## amorphous Ge46Mo33Si21 oxide
ML-r2SCAN results
remark: a learned potential made the glass
static dielectric constant: 6.51

## Pd₃Co₅ [C2, monoclinic]
ML-r2SCAN results
plasma frequency ω_p: 5.61 eV